# Properties predicted by machine learning (not simulated directly)

With ML-r2SCAN+rVV10, we obtain for C<sub>6</sub>Li<sub>7</sub>N<sub>3</sub>O<sub>2</sub> (P2<sub>1</sub>/c) a mean electron effective mass of 2.7 electron masses.
Calculations on CaTlNaBr<sub>6</sub> (P-31c) with ML-r2SCAN+rVV10 yield a mean electron effective mass of 0.9 electron masses.